(010)-oriented monoclinic In₃Rh₂Sc₂ surface in C2/m by ML-RPBE -> adsorption energy of N by RPBE -0.78 eV
(013̄)-oriented triclinic AlCu₂La₁₀Ru₂Zn₂ surface in P1 by an ML model of the study of adsorption in HSE06 (starting from r2SCAN's structures) -> adsorption energy of CO by HSE06 -2.32 eV
(111)-oriented orthorhombic BiNSnY₄ surface in Cmcm by ML-RPBE -> adsorption energy of N by RPBE -1.85 eV
(201)-oriented tetragonal O₅Ta₄ surface in P4₂/nmc by an ML model of the study of adsorption in HSE06+D4 (starting from r2SCAN's structures) -> adsorption energy of H by HSE06+D4 -1.08 eV
(001)-oriented orthorhombic As₁₆Cd₂Rh₁₈Sc₃ surface in Cccm by ML-r2SCAN -> adsorption energy of H by r2SCAN -0.28 eV
(111)-oriented monoclinic Pd₅S surface in C2/m by an ML model of the study of adsorption in HSE06+D4 (starting from r2SCAN's structures) -> adsorption energy of C by HSE06+D4 1.85 eV
Ca5Sn3O11 in P-1, (01-1) surface by an ML model of the study of adsorption in HSE06+D4 (starting from r2SCAN's structures) -> adsorption energy of F by HSE06+D4 0.52 eV
(201)-oriented orthorhombic C₃Ta₂Ti₂ surface in C222 by ML-r2SCAN -> adsorption energy of H by r2SCAN -1.09 eV
Mg2AuZn2 in I4/mmm, (001) surface by ML-r2SCAN -> adsorption energy of H by r2SCAN 0.04 eV
(010)-oriented monoclinic Ag₆Ge surface in P2₁/m by ML-BEEF-vdW, on RPBE's structures -> adsorption energy of H by BEEF-vdW 0.24 eV
(011)-oriented orthorhombic As₆CaW₂ surface in Immm by ML-RPBE -> adsorption energy of OH by RPBE -0.33 eV
(310)-oriented orthorhombic As₄Cu₃Mo surface in F222 by ML-RPBE -> adsorption energy of H by RPBE -0.08 eV
(110)-oriented tetragonal Al₃C₄P₂Ta₂ surface in I4/mmm by ML-BEEF-vdW, on RPBE's structures -> adsorption energy of Cl by BEEF-vdW -1.57 eV
(110)-oriented cubic CdCu₄Th surface in F4̄3m by ML-BEEF-vdW, on RPBE's structures -> adsorption energy of O by BEEF-vdW -1.97 eV
Nb5Pt in Cmmm, (151) surface by an ML model of the study of adsorption in HSE06 (starting from r2SCAN+rVV10's structures) -> adsorption energy of O by HSE06 -2.65 eV
(510)-oriented monoclinic Ga₃Ti₇ surface in C2/m by ML-r2SCAN -> adsorption energy of COOH by r2SCAN -3.10 eV
(111)-oriented cubic FeNi₇ surface in Fm3̄m by ML-RPBE -> adsorption energy of OH by RPBE -0.11 eV
(112)-oriented tetragonal Co₅Pt₂ surface in I4/mmm by ML-r2SCAN -> adsorption energy of H by r2SCAN -0.58 eV
(001)-oriented orthorhombic In₃S₄Sb surface in Pnma by an ML model of the study of adsorption in HSE06 (starting from r2SCAN's structures) -> adsorption energy of OH by HSE06 0.91 eV
(001)-oriented tetragonal Al₄NiZr₅ surface in P4/mmm by ML-RPBE -> adsorption energy of H by RPBE -0.65 eV
(213̄0)-oriented hexagonal La₄O₁₃Si₃Sr surface in P6₃ by ML-RPBE -> adsorption energy of N by RPBE 1.89 eV
(0001)-oriented rhombohedral Bi₃Ca₂Zn surface in R3̄m by ML-r2SCAN -> adsorption energy of H by r2SCAN 0.21 eV
(0001)-oriented trigonal Ag₂Au₃Zn₄ surface in P3̄m1 by ML-r2SCAN -> adsorption energy of F by r2SCAN -0.36 eV
Ta3AlC2 in P63/mmc, (10-10) surface by ML-r2SCAN -> adsorption energy of F by r2SCAN -2.00 eV